Task: estimate the ML-r2SCAN result for amorphous Hf83Nb17 oxide (remark: a learned potential made the glass).
Answer: ε(0) 20.1

Task: estimate the ML-r2SCAN result for a (100)-oriented surface of CdBe₄Se₅ (space group I4̄m2).
Answer: IP 6.04 eV

Q: What does ML-r2SCAN give for Zr5AuC4 (space group R-3m)?
A: The predicted band gap is 0.00 eV.

Q: What does ML-r2SCAN give for CsHf₁₂N₁₅ (space group P6̄2m)?
A: The plasma energy ħω_p (r2SCAN) is 2.54 eV.